Estimates, from a fitted model

For each compound: ML-estimated Young's modulus [GPa]; ML-estimated Debye temperature [kelvin]
Co₀.₂V₀.₈Si (cobalt vanadium silicide) is 270, 590
Ni₀.₁₅Co₁.₉₄Mn₁.₀₁Ge₀.₉ (nickel cobalt manganese germanide) is 220, 430
P1̄ Sb₃S₈ is 29, 200
O8S3Sn is 27, 240
TiCoAs (titanium cobalt arsenide) is 240, 480
Hf₀.₂₈Nb₀.₇₂C₀.₉₄ (hafnium niobium carbide) is 480, 700
AlGaAu₂ intermetallic is 100, 220
BaZrSb is 66, 200
Gd₃.₅₃FeMg₁.₄₇ intermetallic is 56, 200
Al12Cd is 90, 400
Pt₀.₈₅Ir₀.₁₅ intermetallic is 200, 240
Hf0.13Ti0.87 is 120, 340
Ga₂Cr₃Na₁₀Ta₃O₂₀ is 160, 490
Cu₂InTaO₆ (copper indium tantalum oxide) is 170, 400
Dy₃.₈₃CoMg₁.₁₇ intermetallic is 64, 210
Ru₀.₃₃Rh₀.₆₇ intermetallic (P6₃/mmc) is 410, 500
Dy2Yb2Tm2Si6O21 is 190, 480
Y₆Ag₄O₁₁ (yttrium silver oxide) is 100, 320
CaTi₄Cu₃S₁₂ (calcium titanium copper sulfide) is 90, 360
NdP₉N₁₆ is 210, 670
Fe₂Ti₃C₃O₂ is 290, 630
Zr₂GeC is 230, 470
HfB₀.₇₈₈Pt₁.₁₈₂ is 220, 270
InSb3 is 51, 170
Im-3 Ni4Sb4.95Sn7.05 is 100, 250
Ba₂YGa₃O₈ (barium yttrium gallium oxide) is 110, 380
Gd₀.₉₉Fe₀.₀₁ intermetallic is 53, 180
CrCd₂ intermetallic (P6₄22) is 78, 230
TaNiHfNbZrC₅ is 370, 550
Ti0.33Ta0.67C is 529, 670
Ti2SiO is 240, 590
Ti₇Ir₆ intermetallic is 240, 340